Values estimated by a neural network (not calculations)

ML-r²SCAN run on InPd₂Gd₂ in P4/mbm finished: estimated band gap = 0.00 eV